Machine-learning estimates, not calculations

According to ML-estimated HSE, the B_{C}-Fᵢ complex in 4H-carborundum [P6₃mc, #186] (remark: shallow levels aren't counted) has a (+1/0) charge transition level above the VBM of 0.87 eV.